Machine-learning estimates, not calculations

Task: estimate the ML-r2SCAN+rVV10 result for a Zr₅Si₃(101̄0)/Pt(110) stack.
Answer: interfacial work of separation 5.9 J/m^2

Task: estimate the ML-r2SCAN+rVV10 result for a WB(001)/ZrTe₃(001) stack.
Answer: interfacial work of separation 0.91 J/m^2

Q: What does ML-r2SCAN+rVV10 give for a PdGe(011)/Mo₂N(001) stack?
A: The interfacial work of separation is 2.49 J/m^2.

Q: What does ML-r2SCAN+rVV10 give for Fd-3m Ge(110) on Pmc21 AlInN2(100) [wurtzite (11-20)]?
A: The interfacial work of separation is 2.06 J/m^2.

Q: What does ML-r2SCAN+rVV10 give for I-42d CuInS2(110) on F-43m LuNiSb(110)?
A: The interfacial work of separation is 1.66 J/m^2.

Q: What does ML-r2SCAN+rVV10 give for a CdSnP₂(110)/ZnGeAs₂(101) stack?
A: The interfacial work of separation is 0.96 J/m^2.

Task: estimate the ML-r2SCAN+rVV10 result for a Ta(110)/HgPo(110) stack.
Answer: interfacial work of separation 2.59 J/m^2

Task: estimate the ML-r2SCAN+rVV10 result for a Na₂PtO₂(001)/RuAl₂(001) stack.
Answer: interfacial work of separation 0.97 J/m^2

Task: estimate the ML-r2SCAN+rVV10 result for an Ac(111)/LuPO₄(100) stack (remark: this method failed a lab check: work of separation).
Answer: interfacial work of separation 0.96 J/m^2

Q: What does ML-r2SCAN+rVV10 give for an In(001)/TiSe(101̄0) stack?
A: The interfacial work of separation is 0.95 J/m^2.

Q: What does ML-r2SCAN+rVV10 give for a Nb₄AlC₃(0001)/Ta₂AlC(0001) stack?
A: The interfacial work of separation is 6.14 J/m^2.

Q: What does ML-r2SCAN+rVV10 give for a Mg₂Si(110)/cubic CdSe(110) stack?
A: The interfacial work of separation is 1.48 J/m^2.

Task: estimate the ML-r2SCAN+rVV10 result for a Tm(0001)/AgGaTe₂(101) stack (remark: this method failed a lab check: work of separation).
Answer: interfacial work of separation 2.34 J/m^2

Task: estimate the ML-r2SCAN+rVV10 result for La(111) on top of VC(001) (remark: this method has passed no lab check, and failed one on pairs that react).
Answer: interfacial work of separation 2.49 J/m^2

Q: What does ML-r2SCAN+rVV10 give for a TaP(001)/cubic CuI(100) stack (remark: this method failed a lab check: work of separation)?
A: The interfacial work of separation is 1.97 J/m^2.

Task: estimate the ML-r2SCAN+rVV10 result for a Co₂FeAl(110)/InP(110) stack (remark: this method failed a lab check: work of separation).
Answer: interfacial work of separation 2.46 J/m^2

Q: What does ML-r2SCAN+rVV10 give for a HoTl(100)/HfS₂(0001) stack (remark: this method failed a lab check: work of separation)?
A: The interfacial work of separation is 2.08 J/m^2.

Q: What does ML-r2SCAN+rVV10 give for a CoPt(100)/Ta₂Si(211) stack?
A: The interfacial work of separation is 4.67 J/m^2.

Task: estimate the ML-r2SCAN+rVV10 result for Fd-3m Bi2Ru2O7(100) on Pnna GeAsSe(001) (remark: this method failed a lab check: work of separation).
Answer: interfacial work of separation 0.62 J/m^2

Task: estimate the ML-r2SCAN+rVV10 result for Ce(111) on top of Si-terminated Ti₃SiC₂(0001) (remark: this method has passed no lab check, and failed one on pairs that react).
Answer: interfacial work of separation 3.34 J/m^2

Task: estimate the ML-r2SCAN+rVV10 result for Cmcm Zr3AlN(001) on Pm-3m TbMg(100).
Answer: interfacial work of separation 2.54 J/m^2

Task: estimate the ML-r2SCAN+rVV10 result for a Hf₃AlN(001)/BaNiO₃(101̄0) stack (remark: this method failed a lab check: work of separation).
Answer: interfacial work of separation 3.79 J/m^2

Task: estimate the ML-r2SCAN+rVV10 result for an Os(0001)/Ni₃Si(100) stack.
Answer: interfacial work of separation 5.78 J/m^2

Task: estimate the ML-r2SCAN+rVV10 result for an Al(100)/SiO₂(100) [I4̄2d] stack (remark: this method failed a lab check: work of separation).
Answer: interfacial work of separation 1.86 J/m^2

Task: estimate the ML-r2SCAN+rVV10 result for RuAl(110) on top of SrMoO₃(110) (remark: this method has passed no lab check, and failed one on pairs that react).
Answer: interfacial work of separation 2.09 J/m^2

Q: What does ML-r2SCAN+rVV10 give for a Pb(100)/TaSi₂(0001) stack?
A: The interfacial work of separation is 1.61 J/m^2.

Task: estimate the ML-r2SCAN+rVV10 result for a Zr₃Si(100)/YIr₂(100) stack.
Answer: interfacial work of separation 4.45 J/m^2

Task: estimate the ML-r2SCAN+rVV10 result for a cubic La(111)/ZrMo₂(111) stack.
Answer: interfacial work of separation 3.39 J/m^2

Q: What does ML-r2SCAN+rVV10 give for a hexagonal CdS(112̄0)/PbS(111) stack?
A: The interfacial work of separation is 0.4 J/m^2.

Task: estimate the ML-r2SCAN+rVV10 result for a ThTe(111)/Pd(111) stack.
Answer: interfacial work of separation 4.07 J/m^2

Q: What does ML-r2SCAN+rVV10 give for an YGa₂(112̄0)/hexagonal MoS₂(0001) stack (remark: this method failed a lab check: work of separation)?
A: The interfacial work of separation is 0.54 J/m^2.

Q: What does ML-r2SCAN+rVV10 give for a ScS(100)/SnO₂(100) stack (remark: this method failed a lab check: work of separation)?
A: The interfacial work of separation is 2.08 J/m^2.